Estimated by a model fitted to DFT

At the ML-r²SCAN+rVV10 level, K2Se(110) grown on Y2MoO6(010) shows a work of separation of 0.7 J/m².
At the ML-r²SCAN+rVV10 level, Ti4O5(101) grown on InTe(111) shows a work of separation of 2.3 J/m².
At the ML-r²SCAN+rVV10 level, ZrTe2(0001) grown on NiS(02-21) shows a work of separation of 0.5 J/m².
At the ML-r²SCAN+rVV10 level, CoSn(0001) grown on BaPd(010) shows a work of separation of 1.7 J/m².
According to ML-r²SCAN+rVV10, Nb4O5(101) grown on SrWO4(101) (remark: this method failed a lab check: work of separation) has a work of separation of 1.5 J/m².
According to ML-r²SCAN+rVV10, LiPb(10-11) grown on PtS2(0001) (remark: this method failed a lab check: work of separation) has a work of separation of 1.1 J/m².
According to ML-r²SCAN+rVV10, Sc(0001) in contact with TaN-terminated ε-Fe2N-structured Ta2N(−12−11) (remark: this method has passed no lab check, and failed one on pairs that react) has a work of separation of 3.7 J/m².
According to ML-r²SCAN+rVV10, CuAu3(100) grown on Cu2HgGeS4(001) (remark: this method failed a lab check: work of separation) has a work of separation of 1.3 J/m².
According to ML-r²SCAN+rVV10, Zr5Al3C(10-11) grown on RbSmS2(10-14) (remark: this method failed a lab check: work of separation) has a work of separation of 1.6 J/m².
At the ML-r²SCAN+rVV10 level, I222 Ag2BaSnSe4(001) on R-3m KPrO2(10-14) shows a work of separation of 0.7 J/m².
According to ML-r²SCAN+rVV10, Ru5Si3(010) grown on BaNbO3(100) has a work of separation of 2.4 J/m².
According to ML-r²SCAN+rVV10, Fm-3m Au(111) on P21/c TlAsS2(001) (remark: this method failed a lab check: work of separation) has a work of separation of 0.7 J/m².
At the ML-r²SCAN+rVV10 level, ThNi2(10-11) grown on Ti(0001) shows a work of separation of 3.7 J/m².
At the ML-r²SCAN+rVV10 level, Ru5Si3(010) grown on PbS(100) (remark: this method failed a lab check: work of separation) shows a work of separation of 1.7 J/m².
According to ML-r²SCAN+rVV10, CuS2(100) grown on CaMoO4(001) (remark: this method failed a lab check: work of separation) has a work of separation of 0.3 J/m².
According to ML-r²SCAN+rVV10, BiOCl(001) grown on Ba3In2O6(001) has a work of separation of 0.3 J/m².
At the ML-r²SCAN+rVV10 level, YB2(11-20) grown on TaN(10-10) (P-6m2) shows a work of separation of 2.2 J/m².
At the ML-r²SCAN+rVV10 level, Au(111) grown on TmIn3(100) shows a work of separation of 2.3 J/m².
At the ML-r²SCAN+rVV10 level, CsS(011) grown on ZnSnAs2(110) shows a work of separation of 0.4 J/m².
At the ML-r²SCAN+rVV10 level, Fm-3m TiN(100) on I4/m Nb4N5(100) shows a work of separation of 1.7 J/m².
According to ML-r²SCAN+rVV10, AgMg(110) in contact with VSi-terminated A15-structured V3Si(001) (remark: this method has passed no lab check, and failed one on pairs that react) has a work of separation of 2.6 J/m².
At the ML-r²SCAN+rVV10 level, Pt(100) grown on AlInN2(010) [wurtzite (10-10)] (remark: this method failed a lab check: work of separation) shows a work of separation of 3.2 J/m².
At the ML-r²SCAN+rVV10 level, Mg(0001) grown on RbNdS2(10-14) (remark: this method failed a lab check: work of separation) shows a work of separation of 0.4 J/m².
At the ML-r²SCAN+rVV10 level, CsPbF3(100) grown on GaP(100) shows a work of separation of 0.6 J/m².
At the ML-r²SCAN+rVV10 level, CdCN2(01-12) grown on SrCO3(101) shows a work of separation of 0.6 J/m².
According to ML-r²SCAN+rVV10, PdCu3(110) grown on Ni(111) has a work of separation of 3.3 J/m².
At the ML-r²SCAN+rVV10 level, PrMg2(100) grown on hexagonal C(0001) shows a work of separation of 0.9 J/m².
According to ML-r²SCAN+rVV10, Pnnm RuP2(101) on P-4m2 InGaAs2(001) [zincblende (100)] has a work of separation of 1.6 J/m².
According to ML-r²SCAN+rVV10, NbAs2(10-1) grown on DyH2(111) has a work of separation of 1.7 J/m².
At the ML-r²SCAN+rVV10 level, Pm-3m NdCd(111) on P6/mmm YCu5(11-21) shows a work of separation of 2.4 J/m².
At the ML-r²SCAN+rVV10 level, Ta3S2(010) grown on Cu3TaS4(110) (remark: this method failed a lab check: work of separation) shows a work of separation of 0.7 J/m².
At the ML-r²SCAN+rVV10 level, P4/mmm TiAl(001) on Pm-3m CoAl(111) shows a work of separation of 5.4 J/m².